formula & space group & theory & estimated electronic band gap [eV] \\
\hline
triclinic Y36VW5O72 & #2 & ML-HSE06 & 0.5 \\
monoclinic Bi2InS4F & #12 & ML-HSE06 & 2.2 \\
monoclinic Y8Sc23RhO48 & #3 & ML-HSE06 & 3.9 \\
trigonal LiCaNiF6 & #163 & ML-HSE06 & 3.1 \\
tetragonal AgHg2BSe4 & #121 & ML-HSE06 & 0.7 \\
hexagonal Mg2AlMnS5 & #176 & ML-HSE06 & 0.6 \\
monoclinic Ca9SbAs2Cl9 & #10 & ML-HSE06 & 2.1 \\
Na3Y5Te10H2O40 & P-1 & ML-HSE06 & 3.8 \\